Properties predicted by machine learning for possibly hypothetical materials

[ML-r²SCAN] Ti₆Sc₂₉C₁₈N₈ (space group Cmmm): unscreened plasma frequency ω_p from the r²SCAN functional = 1.83 eV
[ML-r²SCAN with HSE06 band edges] PbTiO₃ (lead titanium oxide) (space group I4/m), C substitutional on O (remark: further charges may be stable): (-1/0) charge transition level above the VBM = 2.03 eV